Estimates, from a fitted model

ML-estimated elastic constant C12 [GPa]:
Y0.2Hf0.8O1.909 | 114
BePr3K4As5 | 23.2
FeCrSc | 80
FeGd | 41.9
SO | 6.0
Na2MgF4 | 32.1
YFe0.08Ni1.92B2C | 149
P63/mmc GaCu | 80